Machine-learning estimates, not calculations

Task: estimate the ML-r²SCAN+rVV10 result for the Pm-3m HoHg (100)/P63/mmc Ti3AlC2 (0001) interface.
Answer: ideal work of separation 3.3 J m⁻²

Task: estimate the ML-r²SCAN+rVV10 result for the Fm-3m LaS (100)/Pm-3m YZn (100) interface.
Answer: ideal work of separation 1.39 J m⁻²

Q: What does ML-r²SCAN+rVV10 give for Pm-3m FeNi3(110) on Fm-3m VH2(110)?
A: The ideal work of separation is 3.8 J m⁻².

Task: estimate the ML-r²SCAN+rVV10 result for Imma BaAg2(112) on Pm-3m YZn(110).
Answer: ideal work of separation 1.65 J m⁻²

Q: What does ML-r²SCAN+rVV10 give for the Cmc21 Ge2ON2 (110)/Pnma Ca2GeO4 (010) interface?
A: The ideal work of separation is 1.98 J m⁻².

Q: What does ML-r²SCAN+rVV10 give for the P-3m1 Co2AlSi2 (0001)/Fm-3m ZrC (100) interface?
A: The ideal work of separation is 2.72 J m⁻².

Q: What does ML-r²SCAN+rVV10 give for a NiAl (110) coating on Si-terminated A15-type Mo3Si (110) (remark: this method has passed no lab check, and failed one on pairs that react)?
A: The ideal work of separation is 3.06 J m⁻².

Task: estimate the ML-r²SCAN+rVV10 result for the Im-3m Ir3Ge7 (110)/P63/mmc Cr2AlC (10-10) interface.
Answer: ideal work of separation 2.26 J m⁻²

Task: estimate the ML-r²SCAN+rVV10 result for Fm-3m Au(110) on Pbam Bi2Al4O9(100) (remark: this method failed a lab check: work of separation).
Answer: ideal work of separation 0.73 J m⁻²

Q: What does ML-r²SCAN+rVV10 give for I4/mmm MoSi2(001) on Cmcm CaSO4(010) (remark: this method failed a lab check: work of separation)?
A: The ideal work of separation is 0.47 J m⁻².

Q: What does ML-r²SCAN+rVV10 give for the I4/mmm ZrAl3 (001)/I4/mcm Zr2Ni (101) interface?
A: The ideal work of separation is 3.44 J m⁻².

Q: What does ML-r²SCAN+rVV10 give for Fm-3m Ir(111) on I41md NbAs(103)?
A: The ideal work of separation is 3.29 J m⁻².

Q: What does ML-r²SCAN+rVV10 give for P6/mmm ThIr5(11-21) on Fm-3m Au(111)?
A: The ideal work of separation is 2.97 J m⁻².

Q: What does ML-r²SCAN+rVV10 give for the Fm-3m Al (110)/P63/mmc AlTi4N3 (0001) interface?
A: The ideal work of separation is 3.86 J m⁻².

Q: What does ML-r²SCAN+rVV10 give for the C2/c Pd5B2 (100)/Pnnm Pd2B (101) interface?
A: The ideal work of separation is 3.84 J m⁻².

Q: What does ML-r²SCAN+rVV10 give for a W (110) coating on O-terminated delafossite-type PdCoO2 (0001) (remark: this method has passed no lab check, and failed one on pairs that react)?
A: The ideal work of separation is 4.35 J m⁻².